Estimates from a network trained on simulations for materials that may not exist (not simulated directly):

ML-r²SCAN run on SrHF (P4/nmm, No. 129) finished: hole mass = 1.34 m_e
ML-r2SCAN+U+rVV10 run on KMnVCl6 (P312, No. 149) finished: hole mass = 6.8 m_e
ML-r2SCAN+rVV10 run on Li3Tl2Br5 (C2/m, No. 12) finished: hole mass = 0.99 m_e
ML-r2SCAN+rVV10 run on Sr5Sb2As (Pnma, No. 62) finished: hole mass = 2.83 m_e
ML-r2SCAN+rVV10 run on MnCr2Si3Po3Te6 (P-1, No. 2) finished: hole mass = 0.74 m_e
ML-r²SCAN run on ZnIn2SiN4 (I-42m) finished: hole mass = 1.05 m_e
ML-r²SCAN run on RbBeF3 (Pnma, No. 62) finished: hole mass = 19.1 m_e
ML-r²SCAN run on TiTa2O7 (P1, No. 1) finished: hole mass = 4.0 m_e
ML-r2SCAN+rVV10 run on K5NaCl6 (C2/m) finished: hole mass = 4.8 m_e
ML-r2SCAN+U run on ZnNiF4 (Pc, No. 7) finished: hole mass = 9.3 m_e
ML-r²SCAN run on Ba5TaN5 (Pbcm, No. 57) finished: hole mass = 4.0 m_e
ML-r2SCAN+rVV10 run on K2Y2ZrS6 (C2/m, No. 12) finished: hole mass = 0.87 m_e